These calculated values have been blurred a little, so none is exact.

The predicted segregation energy (from the interior of GaAs) for Si substituting for Al or Ga at the Al0.25Ga0.75As/GaAs(001) interface (0.78×10¹⁴ per cm²), using approximate r2SCAN, is 0.04 eV.
Note on C substituting for Ge or Si at the interface of Ge grown on Si0.25Ge0.75(001) (1.59×10¹⁴ per cm²) (remark: the alloy is an ordered stand-in): segregation energy (from the interior of Ge) with approximate HSE06 is about -0.17 eV.
With exchange and correlation described by approximate r2SCAN, the segregation energy (from the interior of GaAs) for Sb in place of As at the interface of Al0.5Ga0.5As on GaAs(001) (0.78×10¹⁴ per cm²) is about 0.0 eV.
The approximate r2SCAN result for the segregation energy (from the interior of In0.5Al0.5As) of Ga substituting for Al or In at the In0.5Al0.5As/InP(001) interface (0.72×10¹⁴ per cm²) is about 0.0 eV.
Method: approximate HSE06; property: segregation energy (from the interior of GaSb); structure: Mn replacing Ga at the interface between InAs and the GaSb(001) substrate (1.33×10¹⁴ per cm²); value: 0.00 eV.
In approximate r2SCAN, the segregation energy (from the interior of GaAs) associated with the AlAs/GaAs(001) heterojunction with an interfacial F interstitial (1.56×10¹⁴ per cm²) is about -0.86 eV.
The segregation energy (from the interior of Ge) that approximate r2SCAN assigns to interstitial Na at the Ge/Si(111) interface (1.95×10¹⁴ per cm²) is -0.11 eV.
The segregation energy (from the interior of In0.25Ga0.75As) that approximate r2SCAN assigns to Al in place of Ga or In at the interface of In0.25Ga0.75As on GaAs(001) (0.78×10¹⁴ per cm²) is about 0.03 eV.
Evaluating the segregation energy (from the interior of Si0.75Ge0.25) for Cu as an interstitial at the interface of Si0.75Ge0.25 on Si(110) (1.19×10¹⁴ per cm²) (remark: the alloy is an ordered stand-in) with approximate HSE06 gives -0.1 eV.
For As substituting for Ge or Si at the Si0.5Ge0.5/Si(110) heterointerface (1.19×10¹⁴ per cm²) (remark: the alloy is an ordered stand-in), the segregation energy (from the interior of Si) at the approximate HSE06 level of theory is 0.03 eV.
Using approximate HSE06, we find that the segregation energy (from the interior of Si) for interstitial Cl at the Ge/Si(111) interface (1.95×10¹⁴ per cm²) (remark: another sort of site lies lower) is -0.29 eV.
In the approximate r2SCAN description of H as an interstitial at the interface of Si0.75Ge0.25 on Si(110) (1.19×10¹⁴ per cm²) (remark: the alloy is an ordered stand-in), the segregation energy (from the interior of Si) is about 0.09 eV.
The approximate HSE06 result for the segregation energy (from the interior of GaAs) of Cd substituting for Al or Ga at the AlAs/GaAs(001) interface (1.56×10¹⁴ per cm²) is about 0.1 eV.
Our approximate r2SCAN estimate of the segregation energy (from the interior of In0.5Ga0.5P) for Se in place of As or P at the interface of In0.5Ga0.5P on GaAs(001) (1.56×10¹⁴ per cm²) is about 0.0 eV.
Checked the approximate r2SCAN segregation energy (from the interior of Si) for Cl as an interstitial at the interface of Si0.5Ge0.5 on Si(110) (1.19×10¹⁴ per cm²) (remark: the alloy is an ordered stand-in) and got -0.20 eV.
As for the Cl interstitial at the interface between the Si layer and the underlying Si0.75Ge0.25(001) (1.66×10¹⁴ per cm²) (remark: the alloy is an ordered stand-in), the segregation energy (from the interior of Si0.75Ge0.25) with approximate HSE06 comes out at about 0.00 eV.
Note on Te in place of Ge or Si at the interface of Si0.5Ge0.5 on Si(110) (0.6×10¹⁴ per cm²) (remark: the alloy is an ordered stand-in): segregation energy (from the interior of Si) with approximate r2SCAN is -0.02 eV.
